Predictions of a model fitted to DFT for known or invented materials (not simulated directly)

compound; symmetry; case; method; remark; formation energy ΔEf with the Fermi level at the center of the bandgap [eV]
Se; #152; F(Se) defect, at the allowed chemical potentials that minimize its formation energy; ML-r2SCAN+rVV10 with HSE06 band edges; further charges may be stable; 1.1